Estimated by a model fitted to DFT

## P-6m2 WC(10-11) on P63/mmc Ti(0001)
estimated r2SCAN+rVV10 results
ideal work of separation: 5.5 J/m²

## hexagonal Be(0001)/orthorhombic FeB(210) junction
estimated r2SCAN+rVV10 results
ideal work of separation: 3.62 J/m²